{"formula": "O7 Pr3 Rh1", "sg": "Cmcm, no. 63", "case": "(0 0 1) surface, from the bulk band edges", "xc": "ML-r²SCAN", "remark": "4f levels left out", "electron affinity (EA) [eV]": 4.9}
{"formula": "Ag2 Ga1 In1 Te4", "sg": "I-4, no. 82", "case": "(1 1 0) surface, from the bulk band edges", "xc": "ML-r2SCAN+rVV10", "electron affinity (EA) [eV]": 4.5}
{"formula": "ordered Mg0.75Cd0.25O", "sg": "P-43m, no. 215", "case": "(1 0 0) surface, from the bulk band edges", "xc": "ML-r2SCAN+rVV10", "electron affinity (EA) [eV]": 3.2}
{"formula": "Bi2 F1 O4 Tb1", "sg": "R3, no. 146", "case": "(11-23) surface, from the bulk band edges", "xc": "ML-r²SCAN", "remark": "4f levels left out", "electron affinity (EA) [eV]": 2.8}
{"formula": "Ga1 Ir1 S3", "sg": "P2_1/m, no. 11", "case": "(1 0 1) surface, from the bulk band edges", "xc": "ML-HSE06", "electron affinity (EA) [eV]": 4.1}
{"formula": "Ba2 F7 Mn1", "sg": "P2_1, no. 4", "case": "(0 0 1) surface, from the bulk band edges", "xc": "ML-r2SCAN+U", "electron affinity (EA) [eV]": 4.2}
{"formula": "In2 O4 Sn1", "sg": "I-4, no. 82", "case": "(1 0 0) surface, from the bulk band edges", "xc": "ML-r²SCAN", "electron affinity (EA) [eV]": 4.0}
{"formula": "Mg4 Mn1 S1 Te4", "sg": "I-4, no. 82", "case": "(1 1 0) surface, from the bulk band edges", "xc": "ML-r2SCAN+rVV10", "electron affinity (EA) [eV]": 3.4}
{"formula": "Se2 Sn3 Te1", "sg": "P3m1, no. 156", "case": "(10-11) surface, from the bulk band edges", "xc": "ML-r2SCAN+rVV10", "electron affinity (EA) [eV]": 4.0}
{"formula": "Be1 Cd2 Hg3 S12 Zn6", "sg": "I-42m, no. 121", "case": "(1 1 0) surface, from the bulk band edges", "xc": "ML-r2SCAN+rVV10", "electron affinity (EA) [eV]": 4.5}
{"formula": "Mo1 Ni1 O4", "sg": "P2/c, no. 13", "case": "(0 0 1) surface, from the bulk band edges", "xc": "ML-HSE06", "electron affinity (EA) [eV]": 5.0}
{"formula": "Al3 O9 Tl1 W1 Zn1", "sg": "Cmcm, no. 63", "case": "(1 3 0) surface, from the bulk band edges", "xc": "ML-r²SCAN", "electron affinity (EA) [eV]": 2.8}